These calculated values have been blurred a little, so none is exact

Compound; Space group; System; Method; Remark; Result
monoclinic HfO2; P21/c, monoclinic; complex formed by La replacing Hf and S replacing O (La_Hf–S_O); approximate hybrid DFT (HSE06); "the host may rearrange around La_Hf–S_O(+7); La_Hf–S_O(+7) may not be converged; the host may rearrange around La_Hf(+2); S_O(+8) may not be converged; a level of La_Hf–S_O may be missing"; E_b for Fermi level at the host's own trapped hole's level (positive if bound) 0.39 eV
4H-SiC; P63mc; N on C's site next to P on Si's site; approximate hybrid DFT (HSE06); -; E_b for neutral pair from neutral constituents (positive if bound) 1.65 eV